Estimates for ideal, clean interfaces

With ML-predicted r²SCAN+rVV10, we obtain for C2/m TaTe2(20-1) on P-31m Ta2N(10-10) an interface separation energy of 1.55 J m⁻².
With ML-predicted r²SCAN+rVV10, we obtain for YPO4 (110) on top of BaZrO3 (100) an interface separation energy of 1.1 J m⁻².
Calculations on Nb3Ge (100) on top of Ni2Si (100) with ML-predicted r²SCAN+rVV10 yield an interface separation energy of 4.68 J m⁻².
With ML-predicted r²SCAN+rVV10, we obtain for P63/mmc ZrNi3(0001) on I41/amd NbBO4(110) (remark: this method failed a lab check: work of separation) an interface separation energy of 2.33 J m⁻².
With ML-predicted r²SCAN+rVV10, we obtain for ScNi2 (111) on top of Na3P (10-10) (remark: this method failed a lab check: work of separation) an interface separation energy of 1.79 J m⁻².
With ML-predicted r²SCAN+rVV10, we obtain for Zr5Te4 (110) on top of TiB (101) an interface separation energy of 2.06 J m⁻².
Calculations on the Rh (111)/Ti-ended CaTiO3 (010) (orthorhombic perovskite type) interface with ML-predicted r²SCAN+rVV10 (remark: this method failed a lab check: a work of adhesion's change between two substrates) yield a work of interfacial separation per unit area of 1.6 J m⁻².
Calculations on CoGe (001) on top of W2B (101) with ML-predicted r²SCAN+rVV10 yield an interface separation energy of 4.78 J m⁻².
With ML-predicted r²SCAN+rVV10, we obtain for P4/nmm CaHCl(001) on I-4 ZnAl2Se4(100) an interface separation energy of 0.21 J m⁻².
With ML-predicted r²SCAN+rVV10, we obtain for HoTl (100) on top of ZrW2 (110) an interface separation energy of 3.8 J m⁻².
With ML-predicted r²SCAN+rVV10, we obtain for LaSb (100) on top of PtSe2 (0001) an interface separation energy of 0.68 J m⁻².
Calculations on LuIr2 (110) on top of RuAs2 (010) with ML-predicted r²SCAN+rVV10 (remark: this method failed a lab check: work of separation) yield an interface separation energy of 3.03 J m⁻².
Calculations on Fe2B (101) on top of Ir2Si (001) with ML-predicted r²SCAN+rVV10 yield an interface separation energy of 4.12 J m⁻².
With ML-predicted r²SCAN+rVV10, we obtain for Fm-3m Al(100) on P21/m NbSe3(001) an interface separation energy of 0.91 J m⁻².
Calculations on PrH2 (110) on top of MgAl2O4 (110) with ML-predicted r²SCAN+rVV10 (remark: this method failed a lab check: work of separation) yield an interface separation energy of 1.44 J m⁻².
With ML-predicted r²SCAN+rVV10, we obtain for Ca (100) on top of CdCN2 (01-12) (remark: this method failed a lab check: work of separation) an interface separation energy of 1.46 J m⁻².
Calculations on P4/mmm FePt(100) on Cmce LaOS(201) with ML-predicted r²SCAN+rVV10 (remark: this method failed a lab check: work of separation) yield an interface separation energy of 1.73 J m⁻².
With ML-predicted r²SCAN+rVV10, we obtain for ZrNi3 (10-10) on top of Au (111) an interface separation energy of 3.33 J m⁻².
With ML-predicted r²SCAN+rVV10, we obtain for Mo (110) on top of Ta (111) an interface separation energy of 4.7 J m⁻².
With ML-predicted r²SCAN+rVV10, we obtain for YFeO3 (110) on top of RuAs2 (010) an interface separation energy of 1.28 J m⁻².
Calculations on Pm-3m RuAl(111) on Fm-3m Pb(100) with ML-predicted r²SCAN+rVV10 yield an interface separation energy of 2.83 J m⁻².
With ML-predicted r²SCAN+rVV10, we obtain for BaSnO3 (110) on top of RbGeI3 (110) an interface separation energy of 0.42 J m⁻².
With ML-predicted r²SCAN+rVV10, we obtain for NiSi2 (111) on top of Mn2Au (001) an interface separation energy of 3.09 J m⁻².
Calculations on Sc2C (0001) on top of Rb2Te (111) with ML-predicted r²SCAN+rVV10 (remark: this method failed a lab check: work of separation) yield an interface separation energy of 0.58 J m⁻².
With ML-predicted r²SCAN+rVV10, we obtain for the Ta (110)/MgCO3 (10−14) (calcite type) interface (remark: this method failed a lab check: a work of adhesion's change between two substrates) a work of interfacial separation per unit area of 0.72 J m⁻².
Calculations on TaN (10-11) [P-6m2] on top of Li3As (0001) with ML-predicted r²SCAN+rVV10 (remark: this method failed a lab check: work of separation) yield an interface separation energy of 1.97 J m⁻².
With ML-predicted r²SCAN+rVV10, we obtain for the Al (001)/ZnTiO3 (10−14) (ilmenite type) interface (remark: this method failed a lab check: a work of adhesion's change between two substrates) a work of interfacial separation per unit area of 1.42 J m⁻².
With ML-predicted r²SCAN+rVV10, we obtain for Sn (100) on top of Na2S5 (110) (remark: this method failed a lab check: work of separation) an interface separation energy of 0.4 J m⁻².
Calculations on SmRh (110) on top of Ru2B3 (10-12) with ML-predicted r²SCAN+rVV10 yield an interface separation energy of 3.67 J m⁻².
Calculations on the Al (111)/SrSnO3 (001) (orthorhombic perovskite type) interface with ML-predicted r²SCAN+rVV10 (remark: this method failed a lab check: a work of adhesion's change between two substrates) yield a work of interfacial separation per unit area of 2.23 J m⁻².
With ML-predicted r²SCAN+rVV10, we obtain for TaMoN (001) on top of t-HfO2 (001) (remark: this method failed a lab check: work of separation) an interface separation energy of 2.37 J m⁻².
With ML-predicted r²SCAN+rVV10, we obtain for Ir(001) on Ti-ended Ti2AlC(0001) (211 MAX structure) (remark: this method has passed no lab check, and failed one on pairs that react) a work of interfacial separation per unit area of 6.98 J m⁻².